junction between GaSb and InxGa1−xAs (x = 0.5625), coherently strained to (001)-oriented GaAs | ML-HSE06 with spin–orbit coupling (remark: this method failed a lab check) | electron barrier from the first layer into the second -0.6 eV
(21-31)-oriented rhombohedral PbSnF6 surface in No. 148, from the bulk band edges | ML-HSE06 | ionization energy 9.3 eV